Surrogate-model predictions

ML-predicted DFT-HSE06 gives interstitial Fe next to interstitial O in monoclinic HfO2 (P21/c) (remark: shallow levels aren't counted) a (+/2+) CTL above the VBM of 1.75 eV. ML-DFT-HSE06 gives the Ta_{Hf}–Ga_{Zr} pair in ordered Hf0.5Zr0.5O2 (Pc, no. 7) (ordered alloy) (remark: shallow levels aren't counted) a (5−/4−) CTL above the VBM of 5.53 eV.